Surrogate-model predictions

| Crystal | Space group | System | Method | Remark | Result |
|---|---|---|---|---|---|
| bixbyite In2O3 | - | complex of a vanadium interstitial defect and a Ga atom occupying an O lattice site | estimated HSE06 | - | pair binding energy for (Ga_O–vanadium_i)⁰ formed from Ga_O⁻¹ + vanadium_i⁺¹ (positive if bound) 1.49 eV |
| monoclinic ZrO2 | P21/c | Be on Zr's site next to Cd on Zr's site | estimated HSE06 | - | pair binding energy for (Be_Zr–Cd_Zr)⁻² formed from Be_Zr⁰ + Cd_Zr⁻² (positive if bound) 0.96 eV |
| C | Fd-3m | Be on C's site next to interstitial Li | ML-estimated HSE06 | - | pair binding energy for Fermi energy at the valence band edge (positive if bound) 2.08 eV |
| CaF2 | Fm-3m | Ta_i diffusion, fluorite-type, +3 charge state | ML-r²SCAN | - | migration barrier 2.46 eV |
| α-Al2O3 | R-3c | Na on Al's site next to Se on O's site | estimated HSE06 | - | pair binding energy for (Na_Al–Se_O)⁺² formed from Na_Al⁰ + Se_O⁺² (positive if bound) 3.68 eV |
| 4H-SiC | P63mc | Al on Si's site next to In on Si's site | estimated HSE06 | shallow levels aren't counted | (−1/−2) thermodynamic transition level above the valence band edge 0.98 eV |
| hexagonal La2O3 | P-3m1 | complex of an Y atom occupying a La lattice site and a Sb atom occupying a La lattice site (Y_La–Sb_La) | estimated HSE06 | - | pair binding energy for (Sb_La–Y_La)⁰ formed from Sb_La⁰ + Y_La⁰ (positive if bound) 0.14 eV |
| WS2 | P63/mmc | Cl migration by the interstitial mechanism, bulk 2H, charge -1 | ML-predicted r²SCAN | - | migration barrier 0.92 eV |
| diamond-cubic Ge | Fd-3m | interstitial F next to interstitial Li | ML-estimated HSE06 | - | pair binding energy for neutral defects (positive if bound) 1.3 eV |
| GaN | - | complex of a Zr atom occupying a Ga lattice site and a Ge atom occupying a Ga lattice site (Zr_Ga–Ge_Ga) | ML-estimated HSE06 | - | pair binding energy for neutral defects (positive if bound) -0.38 eV |
| wurtzite ZnO | P63mc | Ge on Zn's site next to interstitial K | ML-predicted HSE06 | - | pair binding energy for neutral defects (positive if bound) 0.18 eV |
| wurtzite BeO | - | complex of a Sr atom occupying a Be lattice site and a Se atom occupying an O lattice site (Sr_Be–Se_O) | ML-predicted HSE06 | shallow levels aren't counted | (+1/0) thermodynamic transition level above the valence band edge 2.45 eV |
| zinc-blende ZnSe | F-43m | Nb on Zn's site next to interstitial H | ML-HSE06 | - | pair binding energy for (Nb_Zn–H_i)⁺² formed from Nb_Zn⁺¹ + H_i⁺¹ (positive if bound) -0.21 eV |
| β-Si3N4 | P63/m | Sn on Si's site next to Y on Si's site | surrogate HSE06 | - | pair binding energy for Fermi energy at the valence band edge (positive if bound) 0.2 eV |
| Si | - | complex of a Mn interstitial defect and a substitutional Sb dopant (Mn_i–Sb_Si) | estimated HSE06 | shallow levels aren't counted | (+2/+1) thermodynamic transition level above the valence band edge 0.66 eV |
| MgO | Fm-3m | Nb on Mg's site next to Y on Mg's site | estimated HSE06 | - | pair binding energy for Fermi energy at the valence band edge (positive if bound) -1.25 eV |
| ZnS | F-43m | interstitial vanadium diffusion, zinc-blende, neutral | ML-HSE06 | - | migration barrier 1.14 eV |
| AlN | - | complex of a Sn atom occupying an Al lattice site and a Hf atom occupying an Al lattice site (Sn_Al–Hf_Al) | ML-HSE06 | - | pair binding energy for neutral defects (positive if bound) 1.74 eV |
| TiO2 | P4_2/mnm | Cl_i diffusion, rutile, +3 charge state | ML-r²SCAN | - | migration barrier 1.23 eV |
| zinc-blende SiGe | F-43m | Co on Si's site next to Pt on Ge's site, an ordered alloy | surrogate HSE06 | - | pair binding energy for (Co_Si–Pt_Ge)⁻¹ formed from Co_Si⁻¹ + Pt_Ge⁰ (positive if bound) 0.83 eV |
| 2H-WSe2 | P6_3/mmc | complex of a Li interstitial defect and a Be atom occupying a W lattice site (Li_i–Be_W) | estimated HSE06 | - | pair binding energy for (Be_W–Li_i)⁻¹ formed from Be_W⁻² + Li_i⁺¹ (positive if bound) 1.12 eV |
| LaAlO3 | R-3c | Sc migration by the interstitial mechanism, rhombohedral, charge +3 | ML-r²SCAN | - | migration barrier 1.86 eV |
| monoclinic HfO2 | P21/c | Al on Hf's site next to interstitial N | estimated HSE06 | shallow levels aren't counted | (−2/−4) thermodynamic transition level above the valence band edge 4 eV |
| zinc-blende GaAs | F-43m | In on Ga's site next to interstitial Cr | ML-HSE06 | - | pair binding energy for (In_Ga–Cr_i)⁰ formed from In_Ga⁰ + Cr_i⁰ (positive if bound) 0.08 eV |
| β-Ga2O3 | C2/m | complex of an As atom occupying an O lattice site and an Al atom occupying a Ga lattice site (As_O–Al_Ga) | ML-estimated HSE06 | shallow levels aren't counted | (+3/+1) thermodynamic transition level above the valence band edge 1.76 eV |
| rutile GeO2 | P42/mnm | interstitial Li next to interstitial Na | estimated HSE06 | - | pair binding energy for (Li_i–Na_i)⁺² formed from Li_i⁺¹ + Na_i⁺¹ (positive if bound) -0.14 eV |
| InGaZnO4 | P2/m | complex of an Y atom occupying a Ga lattice site and a N atom occupying an O lattice site (Y_Ga–N_O), modeled as an ordered alloy | ML-predicted HSE06 | shallow levels aren't counted | (+5/+4) thermodynamic transition level above the valence band edge 0.29 eV |
| SnO2 | P4_2/mnm | vacancy-mediated As diffusion on the Sn sublattice, rutile, -3 charge state | ML-estimated HSE06 | - | migration barrier 2.65 eV |
| sinoite (Si2N2O) | - | complex of a Se atom occupying an O lattice site and a Cl atom occupying a N lattice site (Se_O–Cl_N) | estimated HSE06 | - | pair binding energy for neutral defects (positive if bound) 0.54 eV |
| Cu2O | Pn-3m | Al migration by the interstitial mechanism, cuprite, charge +1 | ML-predicted HSE06 | - | migration barrier 0.81 eV |
| bixbyite yttrium(III) oxide | - | Y-site Zn next to Y-site Mn | ML-estimated HSE06 | - | pair binding energy for (Mn_Y–Zn_Y)⁻¹ formed from Mn_Y⁰ + Zn_Y⁻¹ (positive if bound) 0.41 eV |
| AlAs | - | complex of a Cl atom occupying an As lattice site and a C atom occupying an As lattice site (Cl_As–C_As) | ML-HSE06 | shallow levels aren't counted | acceptor ionization energy (0/−1) 1.72 eV |